{"compound": "PaAs2 (001)/TiSi (001) junction", "method": "ML-r²SCAN+rVV10", "minimum interfacial distance [Å]": 2.5}
{"compound": "Ti9Se2 (010)/CdZnTe2 (100) [zincblende (110)] junction", "method": "ML-r²SCAN+rVV10", "minimum interfacial distance [Å]": 2.6}
{"compound": "SrF2 (111)/CrB4 (101) junction", "method": "ML-r²SCAN+rVV10", "minimum interfacial distance [Å]": 1.6}
{"compound": "CaCN2 (01-12)/Ta3AlC2 (0001) junction, lattice match 2", "method": "ML-r²SCAN+rVV10", "minimum interfacial distance [Å]": 2.2}
{"compound": "I4/mmm Cs2HgO2(001) on P-62m SrP(10-10)", "method": "ML-r²SCAN+rVV10", "minimum interfacial distance [Å]": 2.5}
{"compound": "PdF4 (110)/YPtSb (110) junction", "method": "ML-r²SCAN+rVV10", "minimum interfacial distance [Å]": 2.0}
{"compound": "Pt (111)/RuGa2 (001) junction", "method": "ML-r²SCAN+rVV10", "minimum interfacial distance [Å]": 2.5}
{"compound": "Pnnm RuAs2(101) on I4/mmm WSi2(101)", "method": "ML-r²SCAN+rVV10", "minimum interfacial distance [Å]": 2.3}
{"compound": "ScGe2 (010)/PtP2 (110) junction", "method": "ML-r²SCAN+rVV10", "minimum interfacial distance [Å]": 2.4}
{"compound": "cubic CdSe (100)/cubic ZnS (110) junction", "method": "ML-r²SCAN+rVV10", "minimum interfacial distance [Å]": 2.5}
{"compound": "Rh (111)/rhombohedral LaAlO3 (0001) junction", "method": "ML-r²SCAN+rVV10", "minimum interfacial distance [Å]": 2.1}
{"compound": "Sb2Te (0001)/AlAs (110) junction", "method": "ML-r²SCAN+rVV10", "minimum interfacial distance [Å]": 2.8}
{"compound": "Cmcm TaB(010) on P-4m2 AlGaAs2(112) [zincblende (110)]", "method": "ML-r²SCAN+rVV10", "minimum interfacial distance [Å]": 2.4}
{"compound": "TmOI (001)/tetragonal HfO2 (100) junction", "method": "ML-r²SCAN+rVV10", "minimum interfacial distance [Å]": 3.3}
{"compound": "P63/mmc Ti(0001) on Pnnm FeP2(001)", "method": "ML-r²SCAN+rVV10", "minimum interfacial distance [Å]": 2.4}
{"compound": "Fm-3m KBr(100) on R-3m NaLuS2(0001)", "method": "ML-r²SCAN+rVV10", "minimum interfacial distance [Å]": 2.8}